Compound & Space group & Theory & Result \\
\hline
RbICl$_3$ & No. 15 & ML-r2SCAN+U+rVV10 & elastic stiffness C33 27 GPa \\
Ba8Rh8O21 & P1 & ML-r2SCAN+U & predicted smallest direct band-gap energy E$_g$,dir 0.66 eV \\
Na$_2$Zn$_3$Cu$_{18}$Sn$_7$ & No. 88 & ML-DFT (r2SCAN) & DOS at E$_F$ 0.234 per eV per atom \\
ZrGe$_2$O$_6$ & No. 15 & ML-DFT (r2SCAN) & longitudinal wave speed c$_L$ 5.75 km/s \\